Surrogate-model predictions

Fm-3m TaC(100) on R-3m MoB2(10-14) / surrogate r²SCAN+rVV10 / interfacial work of separation 2.49 J m⁻²
P4/mbm V3B2(100) on Cmcm HfSi2(021) / surrogate r²SCAN+rVV10 / interfacial work of separation 4.16 J m⁻²